Estimated by a model fitted to DFT

| Compound | Symmetry | System | Theory | Result |
|---|---|---|---|---|
| Ga2O3 | C2/m | W substituting Ga and migrating via a Ga vacancy in charge state 0, β-phase | ML-r2SCAN | energy barrier for diffusion (excluding formation) 2.98 eV |
| Si | Fd-3m | migration of interstitial Fe, diamond-cubic, charge +2 | estimated HSE06 | diffusion barrier 0.78 eV |
| AlAs | F-43m | mobile interstitial Zr in the 0 charge state, zinc-blende | surrogate HSE06 | kinetic barrier to long-range diffusion 1.9 eV |
| bixbyite In2O3 | - | interstitial Al atoms carrying total charge +1 | estimated r2SCAN | migration barrier 1.38 eV |
| ZnTe | F-43m | He migration by the interstitial mechanism, zinc-blende, charge 0 | estimated HSE06 | diffusion barrier 0.64 eV |
| AlN | P63mc | migration of interstitial Y, wurtzite, charge +3 | ML-r2SCAN | migration barrier 1.63 eV |
| zinc-blende GaSb | - | Re_i^+1 | ML-r2SCAN | long-range migration barrier 0.92 eV |
| NiSi | Pnma | Sr_Ni + V_Ni complex, orthorhombic | estimated r2SCAN | long-range migration barrier 2.65 eV |
| LaAlO3 | R-3c | hydrogen migration by the interstitial mechanism, rhombohedral, charge -1 | surrogate r2SCAN | migration energy 0.93 eV |
| SiO2 | P3221 | As migration by the vacancy mechanism, α-quartz, on O's site, paired with a vacancy of O, charge +1 | estimated HSE06 | kinetic barrier to long-range diffusion 3.97 eV |
| rock-salt MgO | - | diffusing As interstitials, q = +1 | surrogate r2SCAN | migration barrier 0.88 eV |
| TiO2 | I41/amd | migration of interstitial Cu, anatase, charge +3 | ML-estimated r2SCAN | long-range migration barrier 1.1 eV |
| SnO | - | interstitial Co atoms in charge state +2, tetragonal | estimated HSE06 | migration energy 0.66 eV |
| TiN | Fm-3m | Co migration by the vacancy mechanism, rock-salt, on N's site, paired with a vacancy of N | estimated r2SCAN | migration enthalpy 3.54 eV |
| SiC | - | In interstitial in the +3 charge state, 3C | ML-predicted HSE06 | migration barrier 2.93 eV |
| GaAs | F-43m | interstitial Pd atoms with charge +1, zinc-blende | ML-estimated r2SCAN | migration energy 0.26 eV |
| CaF2 | Fm-3m | Cu_Ca with a neighbouring V_Ca [-1], fluorite-type | ML-r2SCAN | activation energy for migration 1.85 eV |
| rhombohedral LiTaO3 | - | interstitial W atom in the +1 charge state | surrogate r2SCAN | migration barrier 1.44 eV |
| rutile SnO2 | - | Ge_Sn–V_Sn complex with charge -4 | estimated r2SCAN | migration energy 2.35 eV |
| zinc-blende CdTe | - | +4 state of Ta on interstitial sites | ML-HSE06 | hopping barrier for long-range diffusion 1.59 eV |
| wurtzite GaN | - | Ru(i) in the +3 charge state | ML-estimated HSE06 | migration barrier 2.1 eV |
| Rh | Fm-3m | O migration by the vacancy mechanism, fcc, on Rh's site, paired with a vacancy of Rh | surrogate r2SCAN | migration barrier 1.1 eV |
| fluorite-type NiSi2 | - | Bi_Ni + V_Ni complex | ML-predicted r2SCAN | rate-limiting migration barrier 3.6 eV |
| zinc-blende BAs | - | H in interstitial configuration in charge state -1 | ML-predicted r2SCAN | migration enthalpy 1.08 eV |
| GeO2 | P42/mnm | Br atom at an interstitial site in charge state +3, rutile | ML-estimated r2SCAN | energy barrier for diffusion (excluding formation) 1.54 eV |
| Hf0.5Zr0.5O2 in hafnia's polar orthorhombic form, with Hf and Zr in alternate (001) planes | - | 0 state of Ta atom at an interstitial site | ML-estimated HSE06 | migration barrier 1.86 eV |
| rhombohedral YOF | - | +1 state of interstitial Cr atoms | surrogate HSE06 | rate-limiting migration barrier 1.86 eV |
| bixbyite Sc2O3 | - | +1 state of As atom at an interstitial site | estimated r2SCAN | migration barrier 1.47 eV |
| ZrO2 | - | 0 state of S on interstitial sites, monoclinic | ML-HSE06 | migration barrier 1.89 eV |
| HfO2 | - | interstitial Cd atom carrying total charge +2, monoclinic | ML-r2SCAN | activation energy for migration 2.52 eV |
| hexagonal La2O3 | - | Br_O–V_O complex, q = +1 | ML-estimated r2SCAN | hopping barrier for long-range diffusion 2.6 eV |
| ZrN | Fm-3m | Cr migration by the vacancy mechanism, rock-salt, on N's site, paired with a vacancy of N | estimated r2SCAN | migration barrier 3.9 eV |